ML estimates for possibly hypothetical materials (not calculations):

| compound | symmetry | case | functional | result |
|---|---|---|---|---|
| monoclinic GaLiS<sub>4</sub>Zn<sub>2</sub> | C2/c | neutral S-site vacancy, S-rich limit | ML-r2SCAN meta-GGA | ΔE<sub>f</sub> 3.3 eV |
| tetragonal Au<sub>9</sub>Fe<sub>2</sub>Pa<sub>3</sub>PtSb<sub>3</sub> | I-4m2 | - | ML-r2SCAN meta-GGA | ΔE<sub>f</sub> -0.3 eV/atom |
| orthorhombic CrLiO<sub>4</sub>Si | Pnma | - | ML-r2SCAN meta-GGA | static dielectric constant 9 |
| orthorhombic GeNbO | Amm2 | (013) surface | ML-r2SCAN meta-GGA | specific surface energy 1.1 J/m^2 |